These calculated values have been blurred a little, so none is exact

According to approximate HSE06, Si on Ga's site next to a vacancy of P in zinc-blende GaP (space group F-43m) (remark: Si_Ga–v_P can rearrange into a lower defect; v_P can rearrange into a lower defect) has an E$_{b}$ (isolated defects minus complex) for Si$_{\mathrm{Ga}}$[1+] + v$_{\mathrm{P}}$[1-] ⇌ (Si$_{\mathrm{Ga}}$-v$_{\mathrm{P}}$)[0] of 0.34 eV.
According to approximate HSE06, a complex of substitutional Ta on the Hf site and a missing O atom in HfZrO$_{4}$ (space group Pc) (compositionally ordered alloy) (remark: some electrons of Ta_Hf(-3) may be the host's own) has an E$_{b}$ (isolated defects minus complex) for Ta$_{\mathrm{Hf}}$[3-] + v$_{\mathrm{O}}$[0] ⇌ (Ta$_{\mathrm{Hf}}$-v$_{\mathrm{O}}$)[3-] of 0.91 eV.
At the approximate HSE06 level, Ge on In's site next to N on O's site in bixbyite In2O3 (space group Ia-3) shows a (0/3+) level relative to the valence band maximum of 2.13 eV.
According to approximate HSE06, a complex of substitutional Cl on the O site and substitutional Cl on the O site in alpha-Al$_{2}$O$_{3}$ (remark: at or just beyond a band edge in HSE06) has a (1-/0) level relative to the valence band maximum of 7.89 eV.
According to approximate HSE06, a complex of substitutional Ge on the Y site and substitutional Zr on the Y site in cubic Y$_{2}$O$_{3}$ has an E$_{b}$ (isolated defects minus complex) for Fermi level at the host's own trapped hole's level of -0.16 eV.
At the approximate HSE06 level, a complex of a substitutional As atom and a substitutional Mg atom in diamond (C) shows an E$_{b}$ (isolated defects minus complex) for As$_{\mathrm{C}}$[1+] + Mg$_{\mathrm{C}}$[2-] ⇌ (As$_{\mathrm{C}}$-Mg$_{\mathrm{C}}$)[1-] of 2.06 eV.
According to approximate HSE06, a beryllium–oxygen divacancy in bromellite (BeO) has a (1-/0) level relative to the valence band maximum of 5.82 eV.
At the approximate HSE06 level, Hf migration by the interstitial mechanism in AlN (space group P63mc) (wurtzite, charge +4) (remark: In r2SCAN a form with the displaced host atom further from the guest, or the host further rearranged, lies up to 0.6 eV below the lowest compact form) shows a migration barrier in the (0 0 1) plane of 1.17 eV.